{"compound": "BaCd2V2O8", "space_group": "I41/acd", "system": "(112) face, from the bulk band edges", "method": "ML-DFT-HSE06", "E_vac − E_VBM [eV]": 7.66}